Machine-learning estimates, not calculations

Crystal; Functional; Remark; Result
Fd-3m ZrW2(110) on Pnma SrRuO3(100); ML-r2SCAN+rVV10; -; separation work 4.09 J m⁻²
cubic MgPd (111) on β-BaO2H2 (001); ML-r2SCAN+rVV10; this method failed a lab check: work of separation; separation work 1.06 J m⁻²
Pnma NiSi(111) on P42/mnm CoGa3(100); ML-r2SCAN+rVV10; -; separation work 2.79 J m⁻²
Mg (0001) coating on Mo2C (101); ML-r2SCAN+rVV10; this method has passed no lab check, and failed one on pairs that react; ideal work of separation (W_sep) 2.63 J m⁻²
tetragonal PtS (001) on cubic PbTe (100); ML-r2SCAN+rVV10; -; separation work 0.37 J m⁻²
orthorhombic IrGe (011) on rock-salt InTe (100); ML-r2SCAN+rVV10; -; separation work 1.22 J m⁻²
P6422 TaSi2(10-11) on Im-3m Nb(111); ML-r2SCAN+rVV10; -; separation work 4.74 J m⁻²
cubic CoAl (110) on cubic SrZrO3 (100); ML-r2SCAN+rVV10; this method failed a lab check: work of separation; separation work 1.7 J m⁻²
cubic Fe4N (100) on hexagonal Ta5N6 (0001); ML-r2SCAN+rVV10; -; separation work 2.84 J m⁻²
B2 YAg (110) on bcc K (111); ML-r2SCAN+rVV10; -; separation work 0.65 J m⁻²
eulytite-type Bi4Ge3O12 (100) on cubic Cs2TeBr6 (100); ML-r2SCAN+rVV10; -; separation work 0.24 J m⁻²
fcc Al (111) on orthorhombic ZrPtGe (100); ML-r2SCAN+rVV10; -; separation work 3.16 J m⁻²
tetragonal Sn (110) on hexagonal Ni3N (11-21); ML-r2SCAN+rVV10; -; separation work 2.73 J m⁻²
orthorhombic Cu3Sn (021) on hexagonal ZrNi3 (10-10); ML-r2SCAN+rVV10; -; separation work 3.53 J m⁻²
TaN (10-11) [P-6m2] on cubic ScPt3 (111); ML-r2SCAN+rVV10; -; separation work 4.62 J m⁻²
cubic Ir (110) on 1T'-MoTe2 (001); ML-r2SCAN+rVV10; -; separation work 1.91 J m⁻²
bcc W (100) on orthorhombic V3B4 (001); ML-r2SCAN+rVV10; -; separation work 5.14 J m⁻²
orthorhombic CsCuO (100) on CaFe2O4-type SrY2O4 (001); ML-r2SCAN+rVV10; -; separation work 0.76 J m⁻²
TaN (10-10) [P-6m2] on cubic BP (100); ML-r2SCAN+rVV10; this method failed a lab check: work of separation; separation work 1.95 J m⁻²
cubic ZrN (100) on cubic TaC (100); ML-r2SCAN+rVV10; -; separation work 3.49 J m⁻²
cubic LaSe (100) on cubic TiIr3 (100); ML-r2SCAN+rVV10; -; separation work 2.76 J m⁻²
orthorhombic CrB (111) on delafossite PtCoO2 (01-12); ML-r2SCAN+rVV10; -; separation work 2.92 J m⁻²
hexagonal GaN (10-10) on cubic Ar (100); ML-r2SCAN+rVV10; -; separation work 0.18 J m⁻²
D03 Fe3Al (110) on orthorhombic BaPdS2 (010); ML-r2SCAN+rVV10; this method failed a lab check: work of separation; separation work 1.54 J m⁻²